Learned estimates of DFT results for known or invented materials (not calculations):

ML-r2SCAN, against HSE06's band edges gives the Co interstitial in GeSi2O6 [C2/c, No. 15] an energy separation between the deepest defect level and the nearest band edge of 2.52 eV.